Surrogate-model predictions

- Ti(0001) on a BaO-terminated cubic perovskite-structured BaTiO3(001) substrate: ML-r2SCAN+rVV10 (remark: this method failed a lab check: a work of adhesion's change between two substrates) work of separation 1.4 J/m²